Estimated by a model fitted to DFT

With ML-estimated r2SCAN+rVV10, we obtain for Fd-3m LiGa(111) on Fm-3m LaMg3(110) a work of separation of 1.24 J/m². Calculations on Pm-3m ZrRh3(111) on R-3c Ga2O3(01-12) with ML-estimated r2SCAN+rVV10 (remark: this method failed a lab check: work of separation) yield a work of separation of 2.48 J/m². Calculations on P63/mmc Ta3AlC2(0001) on I4/mmm WSi2(001) with ML-estimated r2SCAN+rVV10 yield a work of separation of 4.7 J/m². With ML-estimated r2SCAN+rVV10, we obtain for MgAu(100) covered by TiTe2(0001) a work of separation of 1.24 J/m². Calculations on CuTe(001) covered by NbSi2(10-11) with ML-estimated r2SCAN+rVV10 yield a work of separation of 1.13 J/m². With ML-estimated r2SCAN+rVV10, we obtain for Ni3P(101) covered by VNi3(101) a work of separation of 4.73 J/m². With ML-estimated r2SCAN+rVV10, we obtain for P63/mcm Zr5Ge3(10-10) on F-43m GaAs(110) (remark: this method failed a lab check: work of separation) a work of separation of 2.43 J/m². Calculations on Fm-3m ScAs(100) on Cmcm SnSe(010) with ML-estimated r2SCAN+rVV10 (remark: this method failed a lab check: work of separation) yield a work of separation of 0.51 J/m². Calculations on KPrO2(10-14) covered by Ti5Al2C3(0001) with ML-estimated r2SCAN+rVV10 (remark: this method failed a lab check: work of separation) yield a work of separation of 0.93 J/m². With ML-estimated r2SCAN+rVV10, we obtain for Rb2O(100) covered by Mo3Si(100) (remark: this method failed a lab check: work of separation) a work of separation of 0.73 J/m². With ML-estimated r2SCAN+rVV10, we obtain for Sr3Ti2O7(001) covered by BaNiF6(11-20) a work of separation of 0.92 J/m². Calculations on Fm-3m HfN(100) on I4/mmm Na2HgO2(110) with ML-estimated r2SCAN+rVV10 (remark: this method failed a lab check: work of separation) yield a work of separation of 3.34 J/m². Calculations on I41/amd Sn(100) on P4/mmm NbRu(101) with ML-estimated r2SCAN+rVV10 yield a work of separation of 2.95 J/m². Calculations on Fddd Sc2Se3(001) on Fm-3m CdF2(110) with ML-estimated r2SCAN+rVV10 yield a work of separation of 1.38 J/m². Calculations on Rh2O3(100) covered by LuRh2(100) with ML-estimated r2SCAN+rVV10 (remark: this method failed a lab check: work of separation) yield a work of separation of 3.85 J/m². Calculations on Ibam Ba2ZnAs2(010) on P-3m1 SrMg2Sb2(10-11) with ML-estimated r2SCAN+rVV10 yield a work of separation of 0.69 J/m². Calculations on Pa-3 PtAs2(100) on Pnma SrHfO3(010) with ML-estimated r2SCAN+rVV10 yield a work of separation of 0.98 J/m². Calculations on Ag2BaSnSe4(001) covered by ErMg(110) with ML-estimated r2SCAN+rVV10 (remark: this method failed a lab check: work of separation) yield a work of separation of 2.14 J/m². With ML-estimated r2SCAN+rVV10, we obtain for Ba2CaWO6(110) covered by TiRu(100) (remark: this method failed a lab check: work of separation) a work of separation of 3.27 J/m². With ML-estimated r2SCAN+rVV10, we obtain for SrSi6N8(100) covered by KErTe2(10-14) a work of separation of 1.31 J/m². With ML-estimated r2SCAN+rVV10, we obtain for HfGe2(010) covered by Pd7Se2(10-1) a work of separation of 3.17 J/m². With ML-estimated r2SCAN+rVV10, we obtain for P4/mbm Mo3B2(110) on Fm-3m K2S(110) (remark: this method failed a lab check: work of separation) a work of separation of 1.1 J/m². Calculations on a film of Cd(0001) on Na2O(110) with ML-estimated r2SCAN+rVV10 (remark: this method failed a lab check: a work of adhesion's change between two substrates) yield a work of separation of 0.78 J/m². Calculations on CdZnTe2(112) [zincblende (110)] covered by NbSe2(0001) with ML-estimated r2SCAN+rVV10 (remark: this method failed a lab check: work of separation) yield a work of separation of 0.26 J/m². Calculations on SiSe2(110) covered by VH2(110) with ML-estimated r2SCAN+rVV10 (remark: this method failed a lab check: work of separation) yield a work of separation of 0.56 J/m². Calculations on RbHgF3(110) covered by Hf3AlN(010) with ML-estimated r2SCAN+rVV10 (remark: this method failed a lab check: work of separation) yield a work of separation of 4.09 J/m². With ML-estimated r2SCAN+rVV10, we obtain for I4/mmm ZrH2(101) on P6/mmm SrAg5(10-10) a work of separation of 1.53 J/m². Calculations on MgTiO3(0001) covered by TmMg(100) with ML-estimated r2SCAN+rVV10 (remark: this method failed a lab check: work of separation) yield a work of separation of 2.12 J/m². With ML-estimated r2SCAN+rVV10, we obtain for Ni3Sn4(001) covered by HoAs(100) a work of separation of 1.29 J/m². With ML-estimated r2SCAN+rVV10, we obtain for Pnma Ir2Si(001) on I4/mmm La2BiO2(101) a work of separation of 1.92 J/m². With ML-estimated r2SCAN+rVV10, we obtain for Fm-3m Pt(100) on I-42d AgGaSe2(101) (remark: this method failed a lab check: work of separation) a work of separation of 2.19 J/m². Calculations on CoB(210) covered by Li(110) with ML-estimated r2SCAN+rVV10 yield a work of separation of 2.61 J/m².